Machine-learning estimates, not calculations

We ran ML-predicted HSE06 on the Be interstitial with charge +2 in GeO2 (rutile) and found that its activation energy for migration is 0.65 eV.

When one Co atom in an interstitial position and the Zr_Hf substitutional defect side by side in monoclinic HfO2 is calculated with surrogate HSE06, the pair binding energy at total charge -1 is 0.19 eV.